Neural-network predictions for known or invented materials

1. cubic Xe(110) on top of tetragonal Si$_{3}$Ge(110) [diamond structure (100)]: ML-r²SCAN+rVV10 with HSE06 band edges VBO (Xe − Si$_{3}$Ge) -3.36 eV
2. hexagonal ZnO(10$\bar{1}$0) on top of hexagonal WS$_{2}$(0001): ML-r²SCAN+rVV10 with HSE06 band edges VBO (ZnO − WS$_{2}$) -1.10 eV
3. fluorite-type HgF$_{2}$(100) on top of rhombohedral RbYS$_{2}$(11$\bar{2}$0): ML-r²SCAN+rVV10 with HSE06 band edges VBO (HgF$_{2}$ − RbYS$_{2}$) -1.69 eV
4. tetragonal ZnP$_{2}$(001) on top of tetragonal BiOF(001), fit 2: ML-r²SCAN+rVV10 with HSE06 band edges VBO (ZnP$_{2}$ − BiOF) 2.81 eV
5. orthorhombic AlInN$_{2}$(010) [wurtzite (10-10)] on top of cubic LiBr(100): ML-r²SCAN+rVV10 with HSE06 band edges VBO (AlInN$_{2}$ − LiBr) 1.01 eV
6. trigonal Te(10$\bar{1}$0) on top of cubic GaN(110): ML-r²SCAN+rVV10 with HSE06 band edges VBO (Te − GaN) 1.73 eV
7. Fm-3m K2Te(111) on P4bm Ba2TiSi2O8(100): ML-r²SCAN+rVV10 with HSE06 band edges VBO (K$_{2}$Te − Ba$_{2}$TiSi$_{2}$O$_{8}$) 3.30 eV
8. tetragonal Ag$_{2}$BaGeS$_{4}$(001) on top of PuBr3-type DyCl$_{3}$(010): ML-r²SCAN+rVV10 with HSE06 band edges (remark: 4f levels left out) VBO (Ag$_{2}$BaGeS$_{4}$ − DyCl$_{3}$) 3.13 eV
9. cubic RbI(110) on top of tetragonal MnF$_{2}$(100): ML-r²SCAN+rVV10 with HSE06 band edges VBO (RbI − MnF$_{2}$) 0.39 eV
10. orthorhombic SnS(100) on top of monoclinic V$_{2}$O$_{5}$(001): ML-r²SCAN+rVV10 with HSE06 band edges VBO (SnS − V$_{2}$O$_{5}$) 2.23 eV
11. trigonal CaCd$_{2}$Sb$_{2}$(0001) on top of cubic Gd$_{2}$O$_{3}$(110): ML-r²SCAN+rVV10 with HSE06 band edges (remark: 4f levels left out) VBO (CaCd$_{2}$Sb$_{2}$ − Gd$_{2}$O$_{3}$) 3.26 eV
12. PbFCl-type CaHBr(001) on top of cubic Sc$_{2}$O$_{3}$(110): ML-r²SCAN+rVV10 with HSE06 band edges VBO (CaHBr − Sc$_{2}$O$_{3}$) -0.69 eV
13. orthorhombic HfGeTe$_{4}$(010) on top of tetragonal InPS$_{4}$(100): ML-r²SCAN+rVV10 with HSE06 band edges VBO (HfGeTe$_{4}$ − InPS$_{4}$) 2.32 eV
14. F-43m ZnTe(110) on Pmn21 Cu2CdSiS4(010): ML-r²SCAN+rVV10 with HSE06 band edges VBO (ZnTe − Cu$_{2}$CdSiS$_{4}$) 0.53 eV
15. rhombohedral Ge$_{4}$As$_{2}$Te$_{7}$(0001) on top of β-PbF$_{2}$(111): ML-r²SCAN+rVV10 with HSE06 band edges VBO (Ge$_{4}$As$_{2}$Te$_{7}$ − PbF$_{2}$) 3.02 eV
16. orthorhombic OsAs$_{2}$(010) on top of rhombohedral RbSmSe$_{2}$(11$\bar{2}$0): ML-r²SCAN+rVV10 with HSE06 band edges (remark: 4f levels left out) VBO (OsAs$_{2}$ − RbSmSe$_{2}$) 0.42 eV
17. rock-salt MgO(100) on top of cubic Ca$_{3}$BiN(110): ML-r²SCAN+rVV10 with HSE06 band edges VBO (MgO − Ca$_{3}$BiN) -4.71 eV
18. Fm-3m Xe(110) on P4mm BaTiO3(100): ML-r²SCAN+rVV10 with HSE06 band edges VBO (Xe − BaTiO$_{3}$) -0.88 eV
19. cubic CeO$_{2}$(110) on top of cubic Li$_{3}$Sb(110): ML-r²SCAN+rVV10 with HSE06 band edges VBO (CeO$_{2}$ − Li$_{3}$Sb) -3.00 eV
20. monoclinic Bi$_{2}$O$_{3}$(010) on top of orthorhombic Si$_{2}$N$_{2}$O(100), fit 2: ML-r²SCAN+rVV10 with HSE06 band edges VBO (Bi$_{2}$O$_{3}$ − Si$_{2}$N$_{2}$O) 1.43 eV
21. cubic ScN(100) on top of cubic CoAl$_{2}$O$_{4}$(100): ML-r²SCAN+rVV10 with HSE06 band edges VBO (ScN − CoAl$_{2}$O$_{4}$) 1.74 eV
22. monoclinic MgWO$_{4}$(110) on top of hexagonal BeO(11$\bar{2}$0): ML-r²SCAN+rVV10 with HSE06 band edges VBO (MgWO$_{4}$ − BeO) -0.28 eV
23. P-3m1 SrMg2Bi2(0001) on Fd-3m Ge(111), fit 3: ML-r²SCAN+rVV10 with HSE06 band edges VBO (SrMg$_{2}$Bi$_{2}$ − Ge) 0.08 eV
24. orthorhombic SrZrO$_{3}$(010) on top of tetragonal AgIn$_{5}$Se$_{8}$(001): ML-r²SCAN+rVV10 with HSE06 band edges VBO (SrZrO$_{3}$ − AgIn$_{5}$Se$_{8}$) -0.54 eV